K4Ni(N3)6·2H2O in P-1 by ML-DFT (r2SCAN) → me* 17.0 mₑ
triclinic C14H12Co3F2O12 in P-1, No. 2 by ML-r2SCAN+rVV10 → me* 15.2 mₑ
triclinic K4PoO4 in P-1, No. 2 by ML-DFT (r2SCAN) → me* 4.6 mₑ
orthorhombic KCdPdF6 in Imma, No. 74 by ML-DFT (r2SCAN) → me* 2.9 mₑ
monoclinic PdSeO3 in C2/m, No. 12 by ML-r2SCAN+rVV10 → me* 1.05 mₑ
monoclinic Y11Ta5O28 in Pm, No. 6 by ML-DFT (r2SCAN) → me* 4.3 mₑ
triclinic Cs5Mg2Cu3P5S15 in P1, No. 1 by ML-r2SCAN+rVV10 → me* 9.1 mₑ
cubic NaYVH6 in F-43m, No. 216 by ML-DFT (r2SCAN) → me* 1.09 mₑ
triclinic Sr6Y4Hf5Cr5O30 in P-1, No. 2 by ML-r2SCAN+U → me* 3.4 mₑ
rhombohedral In5Cl9 in R-3c, No. 167 by ML-r2SCAN+rVV10 → me* 1.08 mₑ
monoclinic Sr6PN2F3 in C2/m, No. 12 by ML-DFT (r2SCAN) → me* 0.43 mₑ
monoclinic RbLiSnP2 in C2/m, No. 12 by ML-r2SCAN+rVV10 → me* 0.250 mₑ
monoclinic KAuCl3 in C2/m, No. 12 by ML-r2SCAN+rVV10 → me* 0.39 mₑ
monoclinic Mg31WC48 in Cm, No. 8 by ML-DFT (r2SCAN) → me* 0.87 mₑ
monoclinic RhRu11O48 in C2, No. 5 by ML-r2SCAN+rVV10 → me* 20.1 mₑ
monoclinic Cs2GaAlSe4 in C2, No. 5 by ML-r2SCAN+rVV10 → me* 0.52 mₑ
rhombohedral Ca2Pd3O8 in R-3m, No. 166 by ML-DFT (r2SCAN) → me* 1.76 mₑ
monoclinic GaBiO3 in Pc, No. 7 by ML-DFT (r2SCAN) → me* 0.54 mₑ
tetragonal Sr3Pu2O5S2 in I4/mmm, No. 139 by ML-DFT (r2SCAN) → me* 11.5 mₑ
triclinic C7H6O4K3S2Cl in P1, No. 1 by ML-r2SCAN+rVV10 → me* 3.8 mₑ
trigonal Y2Sc4Se9 in P-3c1, No. 165 by ML-r2SCAN+rVV10 → me* 1.84 mₑ
orthorhombic CsNa4GeAs3 in Pnma, No. 62 by ML-r2SCAN+rVV10 → me* 0.74 mₑ
tetragonal Li2Mn2H8S3O in P-421m, No. 113 by ML-r2SCAN+rVV10 → me* 2.28 mₑ
monoclinic In(SeO3)N in P21/c, No. 14 by ML-r2SCAN+rVV10 → me* 0.99 mₑ
orthorhombic ZnU3O9 in Cmmm, No. 65 by ML-r2SCAN+U → me* 14.0 mₑ
InTiTaO6 in P42nm by ML-DFT (r2SCAN) → me* 1.74 mₑ
orthorhombic Ag3P4H9O16 in Pmn21, No. 31 by ML-DFT (r2SCAN) → me* 0.58 mₑ
orthorhombic CaUMo3Cl15 in P21212, No. 18 by ML-r2SCAN+U → me* 30 mₑ
Rb2Np2ZrS6 in C2/m by ML-DFT (r2SCAN) → me* 0.61 mₑ
monoclinic SrCa3Mg2V6O21 in C2/c, No. 15 by ML-DFT (r2SCAN) → me* 13.2 mₑ
monoclinic Ca(VO)2(AsO4)2 in P21/c, No. 14 by ML-r2SCAN+U → me* 5.9 mₑ
trigonal KNiIrCl6 in P312, No. 149 by ML-r2SCAN+U+rVV10 → me* 16.9 mₑ